Estimates from a network trained on simulations for real and hypothetical materials (not calculations).

When a neutral platinum-site vacancy (V_Pt) in tetragonal MgPt4Sc5 in P4/mmm, No. 123 (Pt-rich) is calculated with ML-DFT-r2SCAN, the ΔEf without atomic relaxation is 2.41 eV.

When monoclinic CsO6OsSr2 in P21/c, No. 14 is calculated with ML-DFT-r2SCAN, the Js is 0.065 T.

When Y3In(GeO2)6 in R-3m is calculated with ML-DFT-r2SCAN, the Pugh's ratio B/G is 2.41.

We ran ML-r2SCAN+rVV10 on trigonal AgBi4Cu4Li3Te12 in P-31m, No. 162 and found that its maximum plasma energy ħω_p is 2.85 eV.

We ran ML-DFT-r2SCAN on monoclinic LaRuSn2 in P21/m, No. 11 and found that its unscreened Drude plasma frequency ħω_p is 3.15 eV.

When PtScF7 in P21/c is calculated with ML-r2SCAN shifted to the HSE06 gap, the birefringence at 589 nm is 0.0196.

We ran ML-r2SCAN+rVV10 on Sr4TeO3 in I4/mmm and found that its energy separation ΔE to the next valence band is 0.027 eV.

We ran ML-r2SCAN+rVV10 on a film of YMg (110) [Pm-3m] on SiS2 (010) [Ibam] and found that its shortest nearest-neighbor distance across the interface is 2.50 Å.

When tetragonal La12Sn3Ti in P4/mmm, No. 123 is calculated with ML-DFT-r2SCAN, the cohesive energy of the solid is 4.24 eV per atom.

When trigonal Cl6MgMn2 in P-31m, No. 162 is calculated with ML-r2SCAN+U+rVV10, the effective mass of holes in the a–b plane is 4.2 m_0.

We ran ML-DFT-r2SCAN on Y2AuGe in Amm2 and found that its imaginary part of the interband dielectric function at 1.5 eV is 18.5.

When SiB2S in I-42d is calculated with ML-DFT-HSE06, the predicted smallest direct band-gap energy Eg,dir is 1.82 eV.